Nd2 O4 Sr1(0 0 1) surface [Pnma, no. 62]
functional: ML-DFT-r2SCAN
remark: 4f levels left out
ionization energy: 5.37 eV

F7 Sc1 Sr2(1 0 1) surface [Immm, no. 71]
functional: ML-r2SCAN+rVV10
ionization energy: 8.48 eV

Cu1 Se2 Y1(2 0 -1) surface [C2/m, no. 12]
functional: ML-r2SCAN+rVV10
ionization energy: 5.08 eV

Na3PO4 (tribasic sodium phosphate) [Pmn2_1, no. 31], (0 1 0) surface plane
functional: ML-r2SCAN+rVV10
ionization energy: 4.80 eV

As1 K1 Se2 Si1 Th1(11-20) surface [R3, no. 146]
functional: ML-r2SCAN+rVV10
ionization energy: 4.40 eV

Ac1 Na1 Te2(10-14) surface [R-3m, no. 166]
functional: ML-r2SCAN+rVV10
ionization energy: 4.94 eV

O11 Ta2 Zr3(11-20) surface [R-3c, no. 167]
functional: ML-DFT-r2SCAN
ionization energy: 7.15 eV

Bi2 Mo6 O8 S10 Te1(10-10) surface [P31c, no. 159]
functional: ML-DFT-r2SCAN
ionization energy: 5.25 eV

Sc4YN5 [I4/m], (231) surface
functional: ML-DFT-r2SCAN
ionization energy: 3.55 eV

As2 Ra2 Te6(0 0 1) surface [P-1, no. 2]
functional: ML-r2SCAN+rVV10
ionization energy: 4.77 eV

Ge1 O6 Ta2(1 0 -1) surface [C2/c, no. 15]
functional: ML-DFT-r2SCAN
ionization energy: 6.42 eV

In3 S4 Ta1(3 1 0) surface [I-43m, no. 217]
functional: ML-DFT-r2SCAN
ionization energy: 5.49 eV

Fe8 O21(0 1 2) surface [P-1, no. 2]
functional: ML-r2SCAN+U
ionization energy: 6.75 eV

LuAlVSi10O19 [P-1], (010) surface
functional: ML-r2SCAN+rVV10
ionization energy: 4.48 eV

Bi1 S1 Se1(1 1 -2) surface [C2/m, no. 12]
functional: ML-r2SCAN+rVV10
ionization energy: 5.27 eV

Cu1 Ge1 Rb1 Se3(1 2 0) surface [P222_1, no. 17]
functional: ML-DFT-r2SCAN
ionization energy: 4.48 eV